Li5BrCl4 (space group R-3m), (20-25) surface, from the bulk band edges by ML-r²SCAN+rVV10 -> E_vac − E_VBM 6.87 eV
TaMn2N3 (space group Cmc21, #36), (110) slab, from the bulk band edges by ML-hybrid DFT (HSE06) -> E_vac − E_VBM 4.92 eV
ZnB9C (space group R-3m, #166), (01-12) slab, from the bulk band edges by ML-DFT (r2SCAN) -> E_vac − E_VBM 5.22 eV
Mn2V2O7 (space group C2/m), (130) surface, from the bulk band edges by ML-hybrid DFT (HSE06) -> E_vac − E_VBM 7.09 eV
WGdN3 (space group P21/m, #11), (100) slab, from the bulk band edges by ML-DFT (r2SCAN) -> E_vac − E_VBM 4.75 eV
Ca4P2Te (space group I4/mmm, #139), (103) slab, from the bulk band edges by ML-DFT (r2SCAN) -> E_vac − E_VBM 2.56 eV
SrSe (space group Fm-3m, #225), (100) slab, from the bulk band edges by ML-r²SCAN+rVV10 -> E_vac − E_VBM 4.82 eV
V2MgF12 (space group P-3, #147), (0001) slab, from the bulk band edges by ML-hybrid DFT (HSE06) -> E_vac − E_VBM 11.91 eV
CsNiO2 (space group P622), (10-11) surface, from the bulk band edges by ML-hybrid DFT (HSE06) -> E_vac − E_VBM 4.73 eV
AlGd3S6 (space group Cmc21, #36), (111) slab, from the bulk band edges by ML-DFT (r2SCAN) -> E_vac − E_VBM 6.14 eV
LaVO4 (space group Cmcm), (001) surface, from the bulk band edges by ML-DFT (r2SCAN) -> E_vac − E_VBM 6.20 eV
Bi(OH)Te·2H2O (space group Cm, #8), (001) slab, from the bulk band edges by ML-DFT (r2SCAN) -> E_vac − E_VBM 4.34 eV
La2TeSe3O11 (space group P21/m, #11), (113) slab, from the bulk band edges by ML-hybrid DFT (HSE06) -> E_vac − E_VBM 7.37 eV
Mg3As2O8 (space group P21/c, #14), (010) slab, from the bulk band edges by ML-hybrid DFT (HSE06) -> E_vac − E_VBM 8.26 eV
BaY2S4 (space group Cmcm), (110) surface, from the bulk band edges by ML-DFT (r2SCAN) -> E_vac − E_VBM 5.65 eV
TbRbSe2 (space group R-3m, #166), (10-110) slab, from the bulk band edges by ML-r²SCAN+rVV10 (remark: 4f levels left out) -> E_vac − E_VBM 4.68 eV